Machine-learning estimates, not calculations

With ML-predicted r²SCAN+rVV10, we obtain for CrSi2 (10-10) on top of BaCu2Se2 (001) a work of separation W_sep of 2.68 J/m^2.